Estimates from a network trained on simulations for possibly hypothetical materials (not first-principles results).

InScZn₁₇ [P2₁/c]
functional: ML-r²SCAN
plasma frequency: 4.57 eV

BrCu₃La₄Si₃ [P-6m2]
functional: ML-r²SCAN
ΔEf: -0.84 eV per atom

RbCrF4 [C2/c]
functional: ML-r²SCAN+U+rVV10 and HSE06
high-frequency relative permittivity: 2.23

LaIr2 on AlN(10-10)
functional: ML-r²SCAN with HSE06 band edges
remark: this method failed a lab check
φBn: 3.21 eV

LaRhSn [Pnma]
functional: ML-r²SCAN
B0: 95 GPa

AsIn₇N₁₂Pa₃Sc [Cc]
functional: ML-r²SCAN
remark: without LO-TO splitting
highest-frequency Γ mode without LO–TO splitting: 695 cm^-1

palladium containing dissolved lead at 600 kelvin
functional: ML-r²SCAN
grain boundary segregation free energy: -0.34 eV

FeNa₃O₃ [Cc]
functional: ML-r²SCAN+U
remark: without LO-TO splitting
highest-frequency Γ mode without LO–TO splitting: 683 cm^-1

(001)-oriented ClDyS surface [P2₁/c]
functional: ML-r²SCAN+rVV10
remark: 4f levels left out
valence band maximum below the vacuum level: 7.03 eV

Ag₂HfO₂S₂Sr [P4mm]
functional: ML-r²SCAN
remark: without LO-TO splitting
highest-frequency Γ mode without LO–TO splitting: 623 cm^-1

Ca₃O₂₀Zn₁₇ [Pmm2], temperature: 300
functional: ML-r²SCAN
direction-averaged phonon thermal conductivity of the isotopically pure crystal at 300 K from the Boltzmann transport equation with r2SCAN: 10.0 W m-1 K-1

Ta2AlC on ZnS(001)
functional: ML-r²SCAN
interfacial energy: 0.16 J/m2